Crystal; Space group; Method; Maximum plasma energy ħω_p [eV]
triclinic Ag₆ZnSn; #2; ML-r2SCAN; 6.89
orthorhombic V₄W₃Ru; #47; ML-r2SCAN; 6.26
tetragonal Ta₂Zr₅W; #139; ML-r2SCAN; 5.63
SrRhAgSn; P4/nmm; ML-r2SCAN; 4.67
Sc4CoCu2Al; R-3m; ML-r2SCAN; 3.23
trigonal Sr₂Dy₂Y₁₂Si₂C₂O₁₁; #143; ML-r2SCAN; 2.47
rhombohedral Y₃Ni₇Ga₂; #166; ML-r2SCAN; 3.89
tetragonal CaLaNb₂; #123; ML-r2SCAN; 4.27